Task: estimate the ML-DFT-r2SCAN result for Y₃Cu₄Au₂ (C2/m, monoclinic).
Answer: √⟨v_F²⟩ 5.58 ×10⁵ m/s

Task: estimate the ML-DFT-r2SCAN result for Sc2TiPtC (P4/mmm).
Answer: √⟨v_F²⟩ 3.39 ×10⁵ m/s

Task: estimate the ML-DFT-r2SCAN result for YMgPdAu (P4mm, tetragonal).
Answer: √⟨v_F²⟩ 7.64 ×10⁵ m/s

Task: estimate the ML-DFT-r2SCAN result for PtPd₃ (Pmmm, orthorhombic).
Answer: √⟨v_F²⟩ 4.01 ×10⁵ m/s

Task: estimate the ML-DFT-r2SCAN result for Sc₁₂NbFe₂Co₂Ge (P4mm, tetragonal).
Answer: √⟨v_F²⟩ 1.64 ×10⁵ m/s

Q: What does ML-DFT-r2SCAN give for BaLaAgSi₃ (Fmmm, orthorhombic)?
A: The √⟨v_F²⟩ is 3.16 ×10⁵ m/s.

Task: estimate the ML-DFT-r2SCAN result for Se7Ga (Fm-3m).
Answer: √⟨v_F²⟩ 7.73 ×10⁵ m/s

Task: estimate the ML-r2SCAN+rVV10 result for Ba₆In₂IF (Fm3̄m, cubic).
Answer: √⟨v_F²⟩ 2.31 ×10⁵ m/s